Machine-learning estimates, not calculations

cuprite Cu2O, Sn substituting for Cu beside C in place of one Cu atom | ML-predicted HSE06 | binding energy of the pair in charge state +1: 0.55 eV
monoclinic HfO2, nearest-neighbor pair of substitutional Si on the Hf sublattice and I substituting for O | ML-estimated HSE06 | energy lowering upon pairing, I_O(+1) + Si_Hf(0) → I_O–Si_Hf(+1): 2.06 eV
wurtzite GaN, interstitial Co next to interstitial Cu | ML-predicted HSE06 | binding energy with pair and constituents neutral: 1.24 eV
Hf0.5Zr0.5O2 in hafnia's polar orthorhombic form, with Hf and Zr in alternate (001) planes, Y on the Zr sublattice paired with interstitial Li at nearest-neighbour distance | ML-HSE06 | energy lowering upon pairing, Y_Zr(0) + Li_i(+1) → Y_Zr–Li_i(+1): 0.1 eV
zinc-blende BAs, first-neighbour pair formed by a vacant As site and Sn substituting for B | ML-HSE06 | charge-conserving binding energy for Sn_B(+1) + v_As(-1) → Sn_B–v_As(0): 2.86 eV
anatase TiO2, Te on O's site next to interstitial Be | surrogate HSE06 | reaction energy gain for Te_O(+4) + Be_i(+2) → Te_O–Be_i(+6): -0.62 eV
h-BN (P63/mmc), In on B's site next to Zn on B's site | estimated HSE06 | binding energy associated with In_B(0) + Zn_B(-1) → In_B–Zn_B(-1): -0.06 eV
hexagonal La2O3, nearest-neighbor pair of a nitrogen interstitial and silver in place of one lanthanum atom | ML-HSE06 | binding energy associated with Ag_La(-2) + N_i(0) → Ag_La–N_i(-2): 0.55 eV
CuAu-I ordered InGaAs2, H interstitial paired with the Ge-on-In substitution at nearest-neighbour distance, an ordered alloy | estimated HSE06 | binding energy (Fermi level at the conduction band's bottom): 0.16 eV
zinc-blende GaAs, interstitial lithium beside a sulfur atom occupying an arsenic site | surrogate HSE06 | fixed-charge binding energy for S_As(+1) + Li_i(+1) → S_As–Li_i(+2): -0.44 eV
bixbyite Y2O3, selenium atom occupying an oxygen site paired with silicon on the yttrium site | estimated HSE06 | reaction energy gain for Se_O(0) + Si_Y(-2) → Se_O–Si_Y(-2): 1.35 eV
low quartz (SiO2), complex of As substituting for Si and substitutional Ca on the Si sublattice | ML-estimated HSE06 | fixed-charge binding energy for As_Si(+1) + Ca_Si(-2) → As_Si–Ca_Si(-1): 2.58 eV